the NbS2/single-layer MoTe2 contact was studied in ML-r2SCAN+rVV10, where its unrelaxed work of separation equals 0.37 J/m².
the Ir(110)/single-layer phosphorene contact was studied in ML-r2SCAN+rVV10, where its unrelaxed work of separation equals 5.05 J/m².
monolayer WSSe (S side down) on PdBi2 was studied in ML-r2SCAN+rVV10, where its unrelaxed work of separation equals 0.35 J/m².
Within ML-r2SCAN+rVV10, the CoSi2(111)/single-layer HfS2 contact is found to have a unrelaxed work of separation of 0.40 J/m².
Within ML-r2SCAN+rVV10, the Cd(10-10)/single-layer MoSSe (Se side down) contact is found to have a unrelaxed work of separation of 0.43 J/m².
Within ML-r2SCAN+rVV10, the RhTe2/single-layer ZrS2 contact is found to have a unrelaxed work of separation of 0.28 J/m².
Within ML-r2SCAN+rVV10, the NiSi2(110)/single-layer WSi2N4 contact is found to have a unrelaxed work of separation of 0.34 J/m².
monolayer MoSSe (Se side down) on Zr(0001) was studied in ML-r2SCAN+rVV10, where its unrelaxed work of separation equals 2.10 J/m².